Estimates for ideal, clean interfaces

When a film of 1T'-MoTe₂ (001) on SnF₃ (110) is calculated with surrogate r2SCAN+rVV10 (remark: this method failed a lab check: work of separation), the work of separation is 0.2 J/m². We ran surrogate r2SCAN+rVV10 on a film of YMg (100) on tetragonal MoO₂ (100) and found that its work of separation is 3.4 J/m². We ran surrogate r2SCAN+rVV10 on Sr (001) on a LaAlO₃ (112̄0) substrate (remark: this method failed a lab check: a work of adhesion's change between two substrates) and found that its work of separation is 0.9 J/m². When a film of CuAu₃ (111) on LaCu₂ (0001) is calculated with surrogate r2SCAN+rVV10, the work of separation is 2.6 J/m². When a film of V₃B₄ (110) on fcc Co (100) is calculated with surrogate r2SCAN+rVV10, the work of separation is 4.4 J/m². We ran surrogate r2SCAN+rVV10 on P4/mmm CoPt(001) on I41md TaP(103) and found that its work of separation is 4.1 J/m². When a film of TiH₂ (112) on Ti₂AlC (0001) is calculated with surrogate r2SCAN+rVV10, the work of separation is 3.1 J/m². We ran surrogate r2SCAN+rVV10 on a film of ScSe (100) on TbMg (110) and found that its work of separation is 1.4 J/m². When a film of Cu₃Ge (100) on Na₂HgO₂ (110) is calculated with surrogate r2SCAN+rVV10 (remark: this method failed a lab check: work of separation), the work of separation is 0.8 J/m². We ran surrogate r2SCAN+rVV10 on Tl (0001) on a CaCO₃ (101̄4) substrate (remark: this method failed a lab check: a work of adhesion's change between two substrates) and found that its work of separation is 0.4 J/m². When a film of Ba₃SnO (110) on Ag (110) is calculated with surrogate r2SCAN+rVV10, the work of separation is 1.3 J/m². When Cmcm HfGe2(010) on P-3m1 SiTe2(0001) is calculated with surrogate r2SCAN+rVV10, the work of separation is 1.8 J/m². When P4/mbm Nb3Si2(111) on P21/c MoO2(010) is calculated with surrogate r2SCAN+rVV10, the work of separation is 2.7 J/m². We ran surrogate r2SCAN+rVV10 on a film of BiOF (001) on Rb₂PtC₂ (101̄0) and found that its work of separation is 0.3 J/m². When a film of Ta₂N (0001) on YAg (111) is calculated with surrogate r2SCAN+rVV10, the work of separation is 3.3 J/m². We ran surrogate r2SCAN+rVV10 on a film of ThNi₂ (0001) on Pd₄S (110) and found that its work of separation is 4 J/m². When a film of V₂C (110) on SiO₂ (001) (P4₁2₁2) is calculated with surrogate r2SCAN+rVV10 (remark: this method failed a lab check: work of separation), the work of separation is 3.1 J/m². When Fm-3m Ni(111) on P63/m Ti3Se4(11-20) is calculated with surrogate r2SCAN+rVV10, the work of separation is 1.8 J/m². We ran surrogate r2SCAN+rVV10 on a film of LaNi₂ (100) on trigonal GeO₂ (011̄1) (remark: this method failed a lab check: work of separation) and found that its work of separation is 3.6 J/m². When RuAl(110) on Ni2Si(210) (Co2Si structure) is calculated with surrogate r2SCAN+rVV10 (remark: this method has passed no lab check, and failed one on pairs that react), the work of separation is 4.1 J/m². We ran surrogate r2SCAN+rVV10 on P63/mcm Sc5Si3(0001) on Cmcm BaZnOS(011) (remark: this method failed a lab check: work of separation) and found that its work of separation is 1.9 J/m². We ran surrogate r2SCAN+rVV10 on a film of AuZn (100) on SiC (100) (F4̄3m) (remark: this method failed a lab check: work of separation) and found that its work of separation is 4.2 J/m². When a film of LuTaO₄ (010) on ZnO (101̄0) is calculated with surrogate r2SCAN+rVV10, the work of separation is 1.3 J/m². We ran surrogate r2SCAN+rVV10 on a film of Gd₃NbO₇ (010) on BaGeF₆ (101̄0) and found that its work of separation is 1.1 J/m².